Surrogate-model predictions (not simulated directly).

Formula & Space group & Method & L* value \\
\hline
rhombohedral Ca1 Cu4 In2 Sr1 & #160 & ML-r2SCAN meta-GGA & 81.7 \\
Ti3FeC2As2 & P3m1 & ML-r2SCAN meta-GGA & 75.8 \\
tetragonal Co1 O2 S1 Sn1 Zn2 & #129 & ML-r2SCAN+rVV10 & 62.7 \\
tetragonal Bi2 Ir7 Sc1 & #139 & ML-r2SCAN meta-GGA & 83.1 \\
rhombohedral Cr2 Pt1 Te1 & #166 & ML-r2SCAN+rVV10 & 70.9 \\
Sr4NTe2 & I4/mmm & ML-r2SCAN+rVV10 & 42.9 \\
Sr5Ir2Ag5 & C2/m & ML-r2SCAN meta-GGA & 75.3 \\
monoclinic Ga4 Mg1 Pd1 & #12 & ML-r2SCAN meta-GGA & 87.7 \\
cubic Ga5 Hf6 Tl1 & #221 & ML-r2SCAN meta-GGA & 75.7 \\
orthorhombic Hf3 Sb4 Zr1 & #65 & ML-r2SCAN+rVV10 & 71.7 \\
rhombohedral Cu2 Sc2 Zn15 & #166 & ML-r2SCAN meta-GGA & 77.1 \\
orthorhombic Mg8 Sc1 & #63 & ML-r2SCAN meta-GGA & 90.6 \\